{"formula": "I41/amd Sn(100) on I4/mmm Bi2O2Te(101)", "xc": "ML-r²SCAN+rVV10 with HSE06 band edges", "remark": "this method failed a lab check", "electron Schottky barrier [eV]": -0.52}
{"formula": "Na(100) on top of InGaN2(100) [wurtzite (11-20)]", "xc": "ML-r²SCAN+rVV10 with HSE06 band edges", "remark": "this method failed a lab check", "electron Schottky barrier [eV]": 0.15}
{"formula": "TiO(001) on top of Si2CN4(100)", "xc": "ML-r²SCAN+rVV10 with HSE06 band edges", "remark": "this method failed a lab check", "electron Schottky barrier [eV]": 2.62}
{"formula": "HfTe2(0001) on top of SrSe(100)", "xc": "ML-r²SCAN+rVV10 with HSE06 band edges", "remark": "this method failed a lab check", "electron Schottky barrier [eV]": 2.53}
{"formula": "Pm-3n Mo3Si(110) on Fm-3m Na2Se(111)", "xc": "ML-r²SCAN+rVV10 with HSE06 band edges", "remark": "this method failed a lab check", "electron Schottky barrier [eV]": 0.07}
{"formula": "Nb(110) on top of NdOCl(001)", "xc": "ML-r²SCAN+rVV10 with HSE06 band edges", "remark": "this method failed a lab check; 4f levels left out", "electron Schottky barrier [eV]": 1.63}
{"formula": "P213 CoSi(100) on P21/c Pb2O3(100)", "xc": "ML-r²SCAN+rVV10 with HSE06 band edges", "remark": "this method failed a lab check", "electron Schottky barrier [eV]": 0.46}
{"formula": "ThRh3(100) on top of In4Sn3O12(001)", "xc": "ML-r²SCAN+rVV10 with HSE06 band edges", "remark": "this method failed a lab check", "electron Schottky barrier [eV]": -0.49}
{"formula": "VN(100) on top of K2Te(111), coincidence cell 2", "xc": "ML-r²SCAN+rVV10 with HSE06 band edges", "remark": "this method failed a lab check", "electron Schottky barrier [eV]": 1.33}
{"formula": "Fm-3m Ni(110) on Pnma Sb2Se3(100)", "xc": "ML-r²SCAN+rVV10 with HSE06 band edges", "remark": "this method failed a lab check", "electron Schottky barrier [eV]": 0.66}
{"formula": "TmIn3(100) on top of SrSi6N8(010)", "xc": "ML-r²SCAN+rVV10 with HSE06 band edges", "remark": "this method failed a lab check; 4f levels left out", "electron Schottky barrier [eV]": 2.18}
{"formula": "Ti2AlN(0001) on top of rhombohedral Al2O3(11-23)", "xc": "ML-r²SCAN+rVV10 with HSE06 band edges", "remark": "this method failed a lab check", "electron Schottky barrier [eV]": 3.24}
{"formula": "bcc W(110) on top of CaO(100)", "xc": "ML-r²SCAN+rVV10 with HSE06 band edges", "remark": "this method failed a lab check", "electron Schottky barrier [eV]": 1.79}
{"formula": "I4/mcm W5Si3(101) on Pnma Sr3SiO(100)", "xc": "ML-r²SCAN+rVV10 with HSE06 band edges", "remark": "this method failed a lab check", "electron Schottky barrier [eV]": 0.64}
{"formula": "TiAl(001) on top of ZnSiN2(010)", "xc": "ML-r²SCAN+rVV10 with HSE06 band edges", "remark": "this method failed a lab check", "electron Schottky barrier [eV]": 1.86}
{"formula": "Y5Si3(0001) on top of monoclinic Ga2O3(100)", "xc": "ML-r²SCAN+rVV10 with HSE06 band edges", "remark": "this method failed a lab check", "electron Schottky barrier [eV]": 0.00}
{"formula": "β-W(100) on top of KMgF3(100)", "xc": "ML-r²SCAN+rVV10 with HSE06 band edges", "remark": "this method failed a lab check", "electron Schottky barrier [eV]": 3.60}
{"formula": "P63/mmc Ti3Al(10-10) on I-4 ZnIn2Se4(100)", "xc": "ML-r²SCAN+rVV10 with HSE06 band edges", "remark": "this method failed a lab check", "electron Schottky barrier [eV]": 0.41}
{"formula": "CuAu(101) on top of IrF3(01-12)", "xc": "ML-r²SCAN+rVV10 with HSE06 band edges", "remark": "this method failed a lab check", "electron Schottky barrier [eV]": 2.32}
{"formula": "Fm-3m CoSi2(111) on Pnma LaCrO3(001)", "xc": "ML-r²SCAN+rVV10 with HSE06 band edges", "remark": "this method failed a lab check", "electron Schottky barrier [eV]": 1.50}
{"formula": "ThNi2(0001) on top of Ge(100)", "xc": "ML-r²SCAN+rVV10 with HSE06 band edges", "remark": "this method failed a lab check", "electron Schottky barrier [eV]": 0.59}
{"formula": "MnPd(001) on top of Sb2Te2Se(0001)", "xc": "ML-r²SCAN+rVV10 with HSE06 band edges", "remark": "this method failed a lab check", "electron Schottky barrier [eV]": -0.37}
{"formula": "Fm-3m Fe3Si(110) on R-3m B6P(10-11)", "xc": "ML-r²SCAN+rVV10 with HSE06 band edges", "remark": "this method failed a lab check", "electron Schottky barrier [eV]": 1.40}
{"formula": "R-3m Sb(0001) on P63/mmc MoTe2(0001), fit 2", "xc": "ML-r²SCAN+rVV10 with HSE06 band edges", "remark": "this method failed a lab check", "electron Schottky barrier [eV]": 0.34}
{"formula": "TaB2(0001) on top of MoO3(100)", "xc": "ML-r²SCAN+rVV10 with HSE06 band edges", "remark": "this method failed a lab check", "electron Schottky barrier [eV]": 0.18}
{"formula": "HoTe(100) on top of CuCl(110)", "xc": "ML-r²SCAN+rVV10 with HSE06 band edges", "remark": "this method failed a lab check; 4f levels left out", "electron Schottky barrier [eV]": 0.64}
{"formula": "Ag(100) on top of MgCN2(01-12)", "xc": "ML-r²SCAN+rVV10 with HSE06 band edges", "remark": "this method failed a lab check", "electron Schottky barrier [eV]": 2.47}
{"formula": "Ir(111) on top of monoclinic Ga2O3(100)", "xc": "ML-r²SCAN+rVV10 with HSE06 band edges", "remark": "this method failed a lab check", "electron Schottky barrier [eV]": 0.69}
{"formula": "Bi3Se4(0001) on top of AgInTe2(001)", "xc": "ML-r²SCAN+rVV10 with HSE06 band edges", "remark": "this method failed a lab check", "electron Schottky barrier [eV]": 0.32}
{"formula": "P-3m1 HfTe2(0001) on Fm-3m SrO(100), fit 2", "xc": "ML-r²SCAN+rVV10 with HSE06 band edges", "remark": "this method failed a lab check", "electron Schottky barrier [eV]": 3.91}
{"formula": "Ir(100) on top of Bi12GeO20(100)", "xc": "ML-r²SCAN+rVV10 with HSE06 band edges", "remark": "this method failed a lab check", "electron Schottky barrier [eV]": 1.33}
{"formula": "CuAl2(110) on top of tetragonal PbTiO3(100)", "xc": "ML-r²SCAN+rVV10 with HSE06 band edges", "remark": "this method failed a lab check", "electron Schottky barrier [eV]": 0.23}